- Mg4PdSn2 [Cmme]: ML-r2SCAN Poisson's ratio ν 0.33
- Ca2NiSn8 [P4/mmm]: ML-r2SCAN Poisson's ratio ν 0.34
- Cl6CuZr [P4/mmm]: ML-r2SCAN Poisson's ratio ν 0.28
- LaGa3O6 [Pnma]: ML-r2SCAN Poisson's ratio ν 0.32
- AuSnYb [Imm2]: ML-r2SCAN Poisson's ratio ν 0.29
- Sc8ZnInCu2 [P-42m]: ML-r2SCAN Poisson's ratio ν 0.28
- Al4As4O25Rb8W2 [P42/nmc]: ML-r2SCAN Poisson's ratio ν 0.25
- Ca7Pb4S3Se8 [C2/m]: ML-r2SCAN+rVV10 Poisson's ratio ν 0.25
- In3O6Rh [Ia-3]: ML-r2SCAN Poisson's ratio ν 0.34
- GeO8SrV2 [P-3]: ML-r2SCAN Poisson's ratio ν 0.14
- CaGa2Hf4O [P-3m1]: ML-r2SCAN Poisson's ratio ν 0.27
- AuNi3Y4 [Pmm2]: ML-r2SCAN Poisson's ratio ν 0.37